These calculated values have been blurred a little, so none is exact.

We report the approximate DFT-r2SCAN migration barrier (in all three dimensions) for diffusion of interstitial Br in cubic yttrium aluminum garnet (Ia-3d, No. 230, garnet, charge state -1) (remark: In r2SCAN a form with the displaced host atom further from the guest, or the host further rearranged, lies up to 0.9 eV below the lowest compact form) as about 1.1 eV.
For N migration by the interstitial mechanism in Cu2O (Pn-3m, cuprite, charge +1, unpaired electrons: 2), we find the approximate DFT-HSE06 migration barrier (in all three dimensions) to be 1.00 eV.
Approximate DFT-HSE06 migration barrier (along [0 0 1]) for diffusion of interstitial Ru in tetragonal hafnium orthosilicate (I41/amd, No. 141, zircon-type, charge state +1, unpaired electrons: 1) (remark: If the spin changes on the way, to 3 unpaired electrons, the barrier in r2SCAN could be as low as 1.05 eV; If the spin changes on the way, to 3 unpaired electrons, the barrier in HSE06 could be as low as 1.08 eV): 1.18 eV.
Approximate DFT-HSE06 migration barrier (in all three dimensions) for diffusion of interstitial H in cadmium telluride (charge state +1): 0.8 eV.
If you need the migration barrier (in all three dimensions) for diffusion of interstitial vanadium in cubic zinc sulphide (F-43m, No. 216, zinc-blende, charge state +2, unpaired electrons: 3) (remark: By the program's test, r2SCAN's top is a crossing of two electronic states, and not a smooth saddle), approximate DFT-r2SCAN gives 1.77 eV.
Estimated migration barrier (in all three dimensions) for diffusion of interstitial Cu in tetragonal STO (I4/mcm, No. 140, tetragonal, charge state +1) (approximate DFT-r2SCAN): about 1.24 eV.
